La₄Te₂AsSe (P2/m) by ML-r2SCAN+rVV10 -> predicted energy band gap 0.00 eV